Estimates for ideal, clean interfaces

Q: What does ML-r²SCAN+rVV10 give for the C15 YPt₂ (110)/orthorhombic LaFeO₃ (100) interface (remark: this method failed a lab check: work of separation)?
A: The work of separation is 2.1 J/m².

Task: estimate the ML-r²SCAN+rVV10 result for the tetragonal Pt₃Ge (101)/hexagonal TiSe (101̄0) interface.
Answer: work of separation 2 J/m²

Q: What does ML-r²SCAN+rVV10 give for Cu(001) on TaSi2(11−21) (C40 structure) (remark: this method has passed no lab check, and failed one on pairs that react)?
A: The work of separation is 3.2 J/m².

Task: estimate the ML-r²SCAN+rVV10 result for the hexagonal CuS (0001)/α2-Ti₃Al (0001) interface.
Answer: work of separation 4.4 J/m²

Task: estimate the ML-r²SCAN+rVV10 result for Pm-3m LiTl(100) on I4/mcm Ta2Ni(101).
Answer: work of separation 2.4 J/m²

Task: estimate the ML-r²SCAN+rVV10 result for the fcc Al (110)/cubic BaO (100) interface (remark: this method failed a lab check: work of separation).
Answer: work of separation 0.8 J/m²

Q: What does ML-r²SCAN+rVV10 give for the hexagonal Ti (101̄0)/rhombohedral InSe (0001) interface (remark: this method failed a lab check: work of separation)?
A: The work of separation is 2.3 J/m².

Task: estimate the ML-r²SCAN+rVV10 result for CoAl (110) on top of Sr-terminated orthorhombic perovskite-structured SrZrO₃ (010) (remark: this method failed a lab check: a work of adhesion's change between two substrates).
Answer: work of separation 1 J/m²

Task: estimate the ML-r²SCAN+rVV10 result for the orthorhombic FeB (210)/tetragonal ZrS (001) interface.
Answer: work of separation 1.6 J/m²

Q: What does ML-r²SCAN+rVV10 give for the tetragonal TiAl (110)/orthorhombic CrB (111) interface?
A: The work of separation is 4 J/m².

Task: estimate the ML-r²SCAN+rVV10 result for the MAX-phase Ti₂AlN (0001)/cubic LuMg (100) interface.
Answer: work of separation 3.1 J/m²

Q: What does ML-r²SCAN+rVV10 give for the cubic BaZrO₃ (100)/tetragonal LaOCl (001) interface?
A: The work of separation is 0.7 J/m².

Task: estimate the ML-r²SCAN+rVV10 result for the tetragonal NbPd₃ (101)/cubic SrPd₂ (111) interface.
Answer: work of separation 2.6 J/m²

Task: estimate the ML-r²SCAN+rVV10 result for the fcc Ni (100)/tetragonal Ag₂BaGeS₄ (110) interface (remark: this method failed a lab check: work of separation).
Answer: work of separation 1.8 J/m²

Q: What does ML-r²SCAN+rVV10 give for the cubic AlAs (110)/cubic InP (100) interface?
A: The work of separation is 1.2 J/m².

Task: estimate the ML-r²SCAN+rVV10 result for Cmcm NiB(111) on Cmcm BaCu4S3(010) (remark: this method failed a lab check: work of separation).
Answer: work of separation 0.6 J/m²

Task: estimate the ML-r²SCAN+rVV10 result for I4/mcm Co2B(110) on P-3m1 Zr5Te6(11-20).
Answer: work of separation 3.4 J/m²

Task: estimate the ML-r²SCAN+rVV10 result for the hexagonal Hf (101̄0)/orthorhombic ZnSb (001) interface (remark: this method failed a lab check: work of separation).
Answer: work of separation 2.4 J/m²

Task: estimate the ML-r²SCAN+rVV10 result for P63mc BeO(0001)A on P63/mmc BaNiO3(10-10).
Answer: work of separation 1.1 J/m²

Task: estimate the ML-r²SCAN+rVV10 result for the orthorhombic ZrSi (111)/tetragonal ZrS (001) interface.
Answer: work of separation 1.1 J/m²

Task: estimate the ML-r²SCAN+rVV10 result for I4/mcm Mo5Si3(100) on Fm-3m GeTe(100) (remark: this method failed a lab check: work of separation).
Answer: work of separation 2.7 J/m²

Task: estimate the ML-r²SCAN+rVV10 result for the cubic FeCo (110)/cubic BP (110) interface (remark: this method failed a lab check: work of separation).
Answer: work of separation 3.3 J/m²

Q: What does ML-r²SCAN+rVV10 give for the fcc Au (110)/hexagonal MoC (112̄0) interface?
A: The work of separation is 2.9 J/m².

Task: estimate the ML-r²SCAN+rVV10 result for the tetragonal ZrAl₃ (101)/tetragonal Mo₃B₂ (201) interface.
Answer: work of separation 3.6 J/m²

Q: What does ML-r²SCAN+rVV10 give for Ru(0001) on OsB2(110) (ruthenium diboride structure) (remark: this method has passed no lab check, and failed one on pairs that react)?
A: The work of separation is 4.7 J/m².

Task: estimate the ML-r²SCAN+rVV10 result for Al(111) on CaMoO4(112) (scheelite structure) (remark: this method failed a lab check: a work of adhesion's change between two substrates).
Answer: work of separation 0.6 J/m²

Q: What does ML-r²SCAN+rVV10 give for the hexagonal PtSb (101̄0)/hexagonal Be (0001) interface?
A: The work of separation is 1 J/m².

Q: What does ML-r²SCAN+rVV10 give for P63/mmc Ru(10-11) on Fm-3m Ca(100)?
A: The work of separation is 2.6 J/m².

Task: estimate the ML-r²SCAN+rVV10 result for I4/mcm CuAl2(211) on R-3m KLaO2(0001) (remark: this method failed a lab check: work of separation).
Answer: work of separation 0.5 J/m²

Task: estimate the ML-r²SCAN+rVV10 result for the CsCl-type PrHg (110)/L21 Co₂FeAl (110) interface.
Answer: work of separation 2.9 J/m²

Task: estimate the ML-r²SCAN+rVV10 result for Pnma Ru4Si3(001) on P6/mmm AlB2(10-11).
Answer: work of separation 3.4 J/m²

Task: estimate the ML-r²SCAN+rVV10 result for the tetragonal ZrO₂ (100)/rhombohedral Ba₃W₂O₉ (011̄2) interface.
Answer: work of separation 1.1 J/m²